Machine-learning estimates, not calculations

| Compound | Method | Remark | Result |
|---|---|---|---|
| fcc Cu(111)/orthorhombic Ca3VN3(001) | surrogate r²SCAN+rVV10 | this method failed a lab check: work of separation | work of separation (WoS) 1.89 J m-2 |
| Pb(001)/Mo-ended Mo3Si(001) (A15 structure) interface | surrogate r²SCAN+rVV10 | this method has passed no lab check, and failed one on pairs that react | interfacial cleavage energy 1.98 J m-2 |